Approximate values: calculated results with some random noise added.

The entry for the Si₀.₅Ge₀.₅/Ge(001) interface containing Br interstitials (1.55×10¹⁴ cm⁻²) (remark: the alloy is an ordered stand-in) records the approximate hybrid DFT (HSE06) energy relative to the main interface site (as an interstitial, in the interior of Si0.5Ge0.5) as about 0.1 eV.
Within approximate DFT (r2SCAN), the energy relative to the main interface site (in place of Ga, in the interior of Al0.25Ga0.75N) for Ge replacing Al or Ga at the interface of Al₀.₂₅Ga₀.₇₅N grown on GaN(0001) (2.85×10¹⁴ cm⁻²) comes to about 0.13 eV.
For a system consisting of B in place of Al or In at the interface of In0.5Al0.5As on InP(001) (1.43×10¹⁴ per cm²), the approximate DFT (r2SCAN) energy relative to the main interface site (in place of Al, in the interior of In0.5Al0.5As) is about 0.22 eV.
Estimated energy relative to the main interface site (in place of Ga, in the interior of GaAs) for Mg replacing Al or Ga at the interface of Al₀.₅Ga₀.₅As grown on GaAs(001) (1.56×10¹⁴ cm⁻²) (approximate hybrid DFT (HSE06)): 0.0 eV.
Approximate hybrid DFT (HSE06) predicts the energy relative to the main interface site (in place of Ga, in the second atomic layer of In0.5Ga0.5As) for an interfacial Mn impurity occupying the Al, Ga or In site in the In₀.₅Al₀.₅As-on-In₀.₅Ga₀.₅As(001) heterostructure (1.44×10¹⁴ cm⁻²) to be about 0.02 eV.
The entry for Mg replacing Al or In at the interface of In₀.₅Al₀.₅As grown on InP(001) (1.43×10¹⁴ cm⁻²) records the approximate DFT (r2SCAN) energy relative to the main interface site (in place of In, in the interior of InP) as 0.05 eV.
Note that the approximate DFT (r2SCAN) energy relative to the main interface site (in place of Ga, in the eighth atomic layer of GaAs) for Be replacing Al or Ga at the interface of AlAs grown on GaAs(001) (1.56×10¹⁴ cm⁻²) is about -0.05 eV.
Approximate hybrid DFT (HSE06) predicts the energy relative to the main interface site (in place of Ge, in the interior of Ge) for P incorporated on Ge or Si sites at the boundary between the Ge layer and the underlying Si(001) (1.69×10¹⁴ cm⁻²) to be about 0.26 eV.
Here the energy relative to the main interface site (in place of Si, in the first atomic layer of Si) for Pb incorporated on Ge or Si sites at the boundary between the Ge layer and the underlying Si(110) (1.59×10¹⁴ cm⁻²) is given by approximate DFT (r2SCAN) as 0.04 eV.
Within approximate hybrid DFT (HSE06), the energy relative to the main interface site (as an interstitial, in the interior of Si0.75Ge0.25) for the Si₀.₇₅Ge₀.₂₅/Si(001) interface containing Br interstitials (1.69×10¹⁴ cm⁻²) (remark: the alloy is an ordered stand-in) comes to -0.01 eV.
The approximate DFT (r2SCAN) prediction for the energy relative to the main interface site (in place of Ge, in the second atomic layer of Si0.75Ge0.25) of the Si₀.₇₅Ge₀.₂₅/Si(110) heterojunction with Al on an interfacial Ge or Si site (1.19×10¹⁴ cm⁻²) (remark: the alloy is an ordered stand-in) is about 0.0 eV.
Within the approximate hybrid DFT (HSE06) approximation, the energy relative to the main interface site (in place of Ge, in the third atomic layer of Si0.25Ge0.75) for P substituting for Ge or Si at the interface of Ge grown on Si₀.₂₅Ge₀.₇₅(001) (1.59×10¹⁴ cm⁻²) (remark: the alloy is an ordered stand-in) takes the value about 0.03 eV.
Q: What is the approximate DFT (r2SCAN) energy relative to the main interface site (in place of Si, in the interior of Si0.5Ge0.5) for the Si₀.₅Ge₀.₅/Si(001) heterojunction with As on an interfacial Ge or Si site (1.69×10¹⁴ cm⁻²) (remark: the alloy is an ordered stand-in)? A: 0.12 eV.
